# Predictions of a model fitted to DFT for known or invented materials

* C12H17AtO3 [P21]: ML-r2SCAN+rVV10 shifted to the HSE06 gap predicted absorption threshold measured from the band-gap energy 0.063 eV